| crystal | space group | system | functional | remark | ionization potential (IP) [eV] |
|---|---|---|---|---|---|
| MgMn₂Se₃ | P6₃/mcm | (101̄2) slab, from the bulk band edges | ML-HSE | - | 5.5 |
| HoInO₃ | Pnma | (101) slab, from the bulk band edges | ML-r²SCAN+U | 4f levels left out | 6.0 |
| Sr₃Tl₂Sc₂O₅S₂ | I4/mmm | (110) slab, from the bulk band edges | ML-r²SCAN | - | 4.4 |
| Mg₂Mn₃O₈ | R3m | (213̄1) slab, from the bulk band edges | ML-HSE | - | 7.9 |
| Ga2Ag4As2S9 | F222 | (111) surface, from the bulk band edges | ML-HSE | - | 6.1 |
| AsSeS₄ | Iba2 | (110) slab, from the bulk band edges | ML-HSE | - | 6.2 |
| BiGeTe₃ | R3̄ | (101̄4) slab, from the bulk band edges | ML-HSE | - | 5.2 |
| CaSn₂O₃ | Pcca | (210) slab, from the bulk band edges | ML-r²SCAN+rVV10 | - | 5.0 |
| Sc₂CaS₄ | Pnma | (111) slab, from the bulk band edges | ML-HSE | - | 6.2 |
| Y₂NiO₄ | P1̄ | (011̄) slab, from the bulk band edges | ML-r²SCAN | - | 5.1 |
| BiVO₃ | Cc | (010) slab, from the bulk band edges | ML-HSE | - | 5.5 |
| Fe₂HfO₅ | I4̄m2 | (118) slab, from the bulk band edges | ML-HSE | - | 7.2 |
| CaZn₂Sb₂ | P3̄m1 | (101̄3) slab, from the bulk band edges | ML-r²SCAN+rVV10 | - | 3.9 |
| Sc₂O₃ | Pbcn | (001) slab, from the bulk band edges | ML-r²SCAN | - | 6.7 |
| Ca4SnBi4 | Pc | (11-1) surface, from the bulk band edges | ML-r²SCAN | - | 3.8 |
| Eu2Si2O7 | C2/m | (010) surface, from the bulk band edges | ML-HSE | - | 6.3 |